Within ML-r²SCAN+rVV10 with HSE06 band edges, GeS monolayer in contact with In(001) (remark: this method failed a lab check) is found to have a Schottky barrier Φn of 0.85 eV.
Within ML-r²SCAN+rVV10, 2L-WCu₂Te₄ (remark: this method failed a lab check) is found to have a work of adhesion (Wad) of 0.338 J/m^2.
HfMo2 on AlAs(110) was studied in ML-r²SCAN, where its areal energy density of the interface equals 0.82 J/m^2.
Within ML-r²SCAN, quasi-harmonic to first order, CaTaB4 (space group Pbam) is found to have an αV/3 at 300 K (r2SCAN) of 6.0 ppm/°C.
tetragonal Zn₂LaSi₂ (space group No. 139) was studied in ML-r²SCAN, where its intrinsic resistivity at 300 K equals 20.4 μΩ-cm.
A dilute solid solution of silver in Au was studied in ML-r²SCAN, where its solution energy relative to the elemental solute equals -0.20 eV.
Within ML-r²SCAN, the interchange of one Sc atom and one La atom in rhombohedral Sc₃La₂ (space group No. 166) (charge: 0) is found to have a formation energy of a close antisite pair of 0.16 eV.
Within ML-r²SCAN+rVV10, orthorhombic HfGeSe₄ (space group No. 36) (remark: without LO-TO splitting) is found to have a highest phonon wavenumber at q = 0 (without LO–TO splitting) of 288 cm⁻¹.
the amorphous SiO₂–GaMg interface was studied in ML-r²SCAN (remark: a learned potential made the glass; this method failed a lab check), where its metal gate effective work function equals 3.59 eV.
K3CuF7 (space group P4/mbm) was studied in ML-r²SCAN, where its ΔHf equals -2.28 eV per atom.
Within ML-r²SCAN, the YRh/ZnSe(110) interface is found to have an areal energy density of the interface of -0.72 J/m^2.
Within an ML model of a dielectric-dependent hybrid+SOC, the Na₀.₅K₀.₅SbO₃/Ca₀.₅Ba₀.₅ZrO₃ heterojunction on a (001) CaTiO₃ substrate (remark: this method failed a lab check) is found to have a conduction band offset (second layer relative to the first layer) of 3.09 eV.
orthorhombic Dy₄Sb₂O₉ (space group No. 55) was studied in ML-r²SCAN (remark: 4f levels left out), where its predicted E_gap equals 3.14 eV.
monoclinic S₁₄H₁₈Ag₂Cl₄N₂ (space group No. 14) was studied in ML-r²SCAN+rVV10, where its effective hole mass equals 5.6 m0.
Within ML-r²SCAN+rVV10 with HSE06 band edges, Ia-3 Mg3P2(110) on Amm2 KNbO3(010), fit 2 is found to have a valence band offset (film relative to the substrate) of 2.73 eV.
Within ML-r²SCAN, hexagonal Be₂W (space group No. 194) is found to have a predicted E_gap of 0.00 eV.
the PtSe₂(0001)/Ta₂O₅(100) interface was studied in ML-r²SCAN+rVV10 with HSE06 band edges (remark: this method failed a lab check), where its Schottky barrier Φn equals 0.94 eV.
hexagonal MnZrKSbO₆ (space group No. 182) was studied in ML-r²SCAN+U, where its incompressibility equals 72 GPa.
the AuCu/GaAs(110) interface was studied in ML-r²SCAN with HSE06 band edges (remark: this method failed a lab check), where its Schottky barrier Φn equals 0.78 eV.
Within ML-r²SCAN, trigonal Na₂BaMgP₂O₈(011̄1) surface (space group No. 164) is found to have an ionization potential (IP) of 5.22 eV.
the amorphous HfO₂–crystalline W₃YN₄ interface, with 7 O/nm² at the interface was studied in ML-r²SCAN (remark: a learned potential made the glass), where its unrelaxed work of separation equals 3.92 J/m^2.
monoclinic RuZrSbO₆ (space group No. 4) was studied in ML-r²SCAN, where its electron band mass equals 5.5 m0.
the YPt₂(111)/YCo₅(101̄0) interface was studied in ML-r²SCAN+rVV10 (remark: this method failed a lab check), where its ideal work of separation (W_sep) equals 4.07 J/m^2.
Antisite H on the S sublattice in monoclinic N₂H₈S₅ (space group No. 14) (in the growth regime where the defect forms most readily) was studied in ML-r²SCAN with HSE06 band edges (remark: further charges may be stable), where its defect formation energy with EF halfway between the VBM and CBM equals 1.23 eV.
Within ML-r²SCAN+rVV10, cubic PtAg₂I₆ (space group No. 225) is found to have a modulus of rigidity of 9.8 GPa.
GaAs0.0625Sb0.9375/Al0.375Ga0.625Sb on GaSb(001) was studied in ML-HSE06+SOC (remark: this method failed a lab check), where its valence band offset (first layer relative to the second layer) equals 0.15 eV.
Zn(0001) on SnO2(101) (rutile structure) was studied in ML-r²SCAN+rVV10 with HSE06 band edges, where its Schottky barrier Φn equals -0.25 eV.
Within an ML model of a dielectric-dependent hybrid+SOC, β-Al0.5Ga1.5O3/β-Al0.25In0.25Ga1.5O3 on β-AlIn0.25Ga0.75O3(−201) (remark: this method failed a lab check) is found to have a conduction band offset (second layer relative to the first layer) of -0.23 eV.
the GaAs/amorphous Y₀.₉In₀.₁O₁.₅ interface was studied in ML-r²SCAN with hybrid band edges (remark: a learned potential made the glass; this method failed a lab check), where its electron barrier height equals 1.27 eV.
the ScF₃(110)/RbLaO₂(101̄4) interface was studied in ML-r²SCAN+rVV10 (remark: this method failed a lab check), where its ideal work of separation (W_sep) equals 0.87 J/m^2.
the PbSnO₃/NaSbO₃ heterojunction on a (001) PbSnO₃ substrate was studied in an ML model of a dielectric-dependent hybrid+SOC (remark: this method failed a lab check), where its valence band offset (first layer relative to the second layer) equals 1.03 eV.
Within ML-r²SCAN, orthorhombic OIrPdZn (space group No. 47) is found to have an incompressibility of 203 GPa.